Output of a DFT surrogate for materials that may not exist (not simulated directly).

Mn3SnO8 in Immm, (010) surface
functional: ML-r2SCAN+rVV10
ionization potential: 7.49 eV

AlAsP (P fraction 0.375)–AlP heterointerface, strained to In0.75Ga0.25P (110)
functional: ML-HSE06 with spin–orbit coupling
remark: this method failed a lab check
hole barrier from the first layer into the second: 0.22 eV

Be2GeSiAs4 in I-4, Al on Be's site
functional: ML-r2SCAN with HSE06 band edges
remark: further charges may be stable
transition level above valence band (+1/0): 1.24 eV

Nb4NaO5 in #87
functional: ML-DFT (PBEsol)
estimated band gap: 0.00 eV

AlGaP (Al fraction 0.5)–SiGe (Ge fraction 0.1875) heterointerface, strained to AlAs0.4375P0.5625 (001)
functional: ML-HSE06 with spin–orbit coupling
remark: this method failed a lab check
hole barrier from the first layer into the second: -0.61 eV

Fd-3m ZrMo2(110) on Fm-3m Na2S(111), fit 2
functional: ML-r2SCAN+rVV10
remark: this method failed a lab check
work of separation: 1.00 J/m²

GeP in Cmc21
functional: ML-r2SCAN+rVV10
shear modulus: 24.5 GPa

Nb3BiO9 in #14
functional: ML-r2SCAN meta-GGA
shear modulus: 65 GPa

Mg2RaGeTe3O12 in #68
functional: ML-r2SCANh
static permittivity: 12.6

BiNiLuO6 in P42nm
functional: ML-r2SCAN+U
mean electron mass: 1.13 electron masses

Rh3BiO6 in #12
functional: ML-HSE06, on the structure from r2SCAN+U
electronic permittivity in HSE06: 7.13

a-P0.65La0.35Ox
functional: ML-r2SCAN+rVV10
remark: a learned potential made the glass
density: 3.99 g/cm³

Nb2Sb4O15 in C2/m
functional: ML-r2SCAN+rVV10, without spin-orbit coupling, over all directions
mean electron mass: 0.66 electron masses

a-HfSiTaOx (Hf:Si:Ta = 84:12:4)
functional: ML-r2SCAN+rVV10
remark: a learned potential made the glass
density: 8.57 g/cm³

In0.375Ga0.625As0.125Sb0.875/In0.125Ga0.875As0.0625Sb0.9375 on InP(110)
functional: ML-HSE06 with spin–orbit coupling
remark: this method failed a lab check
hole barrier from the first layer into the second: 0.05 eV

Ag2ScRuO5 in I4mm
functional: ML-r2SCAN meta-GGA
bulk modulus: 138 GPa

a-Al0.56Si0.38Sc0.03Mg0.03Ox
functional: ML-HSE06 hybrid DFT
remark: a learned potential made the glass
estimated gap with tail states: 5.58 eV

a-Ga–Ge–Te (9 at.% Ga, 28 at.% Ge and 63 at.% Te)
functional: ML-r2SCAN+D3
remark: a learned potential made the glass
estimated gap without tail states: 0.95 eV

AuAl2 (111)/single-layer GaTe contact
functional: ML-r2SCAN+rVV10 with HSE06 band edges
remark: this method failed a lab check
electron barrier: 0.56 eV

AgVO(SeO3)2 in Pna21, neutral O vacancy, O-rich
functional: ML-r2SCAN+rVV10
defect formation energy: 1.84 eV

a-Te0.64B0.27Si0.09Ox
functional: ML-r2SCAN meta-GGA
remark: a learned potential made the glass
static dielectric constant: 15.2

amorphous B65Al14Ca12Si9 oxide
functional: ML-r2SCAN with HSE06's shift
remark: a learned potential made the glass; this method failed a lab check
estimated Tauc gap: 7.26 eV

InGaAs (In fraction 0.3125)–AlGaAs (Al fraction 0.125) heterointerface, strained to InP (001)
functional: ML-HSE06 with spin–orbit coupling
remark: this method failed a lab check
electron barrier from the first layer into the second: 0.29 eV

a-TaZnOx (Ta:Zn = 97:3)
functional: ML-r2SCAN+rVV10
remark: a learned potential made the glass
density: 7.49 g/cm³